Estimates, from a fitted model

Typical value at room temperature, ML-estimated formation enthalpy of Ag8Se6Si: -0.19 eV per atom
Typical value at room temperature, ML-estimated formation enthalpy of cubic Co3Ge (Pm-3n): -0.24 eV per atom
Typical value at room temperature, ML-estimated formation enthalpy of Fe1.02Sb0.98O4: -1.69 eV per atom
Typical value at room temperature, ML-estimated formation enthalpy of Ba2FH3: -1.54 eV per atom
Typical value at room temperature, ML-estimated formation enthalpy of Be2O2Sr: -2.51 eV per atom
Typical value at room temperature, ML-estimated formation enthalpy of FePb2: 0.27 eV per atom
Typical value at room temperature, ML-estimated formation enthalpy of Ag3BiF6: -1.58 eV per atom
Typical value at room temperature, ML-estimated formation enthalpy of Mn5Pd2: -0.30 eV per atom
Typical value at room temperature, ML-estimated formation enthalpy of Fe2S6Sc2Sr: -1.54 eV per atom